Calculated results with some random noise added

Formula	Symmetry	System	Theory	Transition level above valence band (+1/0) [eV]
monoclinic HfO$_2$	P2$_1$/c	Ca$_{\mathrm{Hf}}$–Cu$_{\mathrm{i}}$ complex	approximate HSE06	0.93